Neural-network predictions for materials that may not exist (not simulated directly):

ML-r²SCAN gives monoclinic ScZrF₇ [P2₁/c, no. 14] an effective mass of a hole (m*h) of 17.7 m_e.
ML-r²SCAN gives monoclinic Ba₂PbF₈ [Cm, no. 8] an effective mass of a hole (m*h) of 11.5 m_e.
ML-r2SCAN+U gives triclinic Mg₂SnTa₂O₈ [P1̄, no. 2] an effective mass of a hole (m*h) of 3.17 m_e.
ML-r²SCAN gives Ba2SrCaCu2O6 [P212121] an effective mass of a hole (m*h) of 1.58 m_e.
ML-r2SCAN+U gives triclinic SrMgP₃WO₁₁ [P1̄, no. 2] an effective mass of a hole (m*h) of 17.8 m_e.
ML-r²SCAN predicts that KRb3TaPdF12 [C2/c] has an effective mass of a hole (m*h) of 24.6 m_e.
ML-r²SCAN gives rhombohedral Ba₁₀N₅I₄Cl [R3̄m, no. 166] an effective mass of a hole (m*h) of 2.88 m_e.
ML-r²SCAN predicts that orthorhombic NaIn₂F₇ [Fdd2, no. 43] has an effective mass of a hole (m*h) of 11.6 m_e.
ML-r2SCAN+rVV10 gives rhombohedral Sc₂Cu₂PtSe₆ [R3̄, no. 148] an effective mass of a hole (m*h) of 0.74 m_e.
ML-r2SCAN+rVV10 gives Cs2Ba2US6 [C2/m] an effective mass of a hole (m*h) of 2.42 m_e.
ML-r²SCAN predicts that AgScIn7Al7O24 [P3m1] has an effective mass of a hole (m*h) of 5.3 m_e.
ML-r²SCAN gives orthorhombic Ba₅PN₅ [Pbcm, no. 57] an effective mass of a hole (m*h) of 2.67 m_e.
ML-r2SCAN+rVV10 gives In2Te5 [C2/c] an effective mass of a hole (m*h) of 0.71 m_e.
ML-r²SCAN gives CaZr(PO4)2 [Pnma] an effective mass of a hole (m*h) of 4.2 m_e.
ML-r2SCAN+rVV10, without spin-orbit coupling, averaged at 300 K, over all directions predicts that monoclinic Zr(SeO₃)₂ (zirconium selenite) [P2₁, no. 4] has an average effective mass of holes of 3.3 m_e.
ML-r2SCAN+U gives monoclinic Zn₇Ni₈SnO₁₆ [Cm, no. 8] an effective mass of a hole (m*h) of 2.25 m_e.
ML-r2SCAN+rVV10 predicts that monoclinic Cs₈InAu₂I₃Br₆ [C2/m, no. 12] has an effective mass of a hole (m*h) of 6.4 m_e.
ML-r²SCAN predicts that Be4F7Br [Pmn21] has an effective mass of a hole (m*h) of 8.6 m_e.
ML-r2SCAN, averaged at 300 K, over all directions predicts that monoclinic LuYO₃ [P2₁/m, no. 11] has an average effective mass of holes of 2.41 m_e.
ML-r2SCAN, averaged at 300 K, over all directions predicts that rhombohedral MgSiAsP [R3, no. 146] has an average effective mass of holes of 0.61 m_e.
ML-r2SCAN+rVV10 gives rhombohedral Rb₄Y₃CeS₈ [R3̄m, no. 166] an effective mass of a hole (m*h) of 42 m_e.
ML-r²SCAN predicts that In5GaSi2O13 [P-1] has an effective mass of a hole (m*h) of 6.3 m_e.
ML-r²SCAN predicts that tetragonal K₂CaNpInF₁₁ [P4₂nm, no. 102] has an effective mass of a hole (m*h) of 48 m_e.
ML-r²SCAN predicts that triclinic SrZnOSe [P1̄, no. 2] has an effective mass of a hole (m*h) of 0.99 m_e.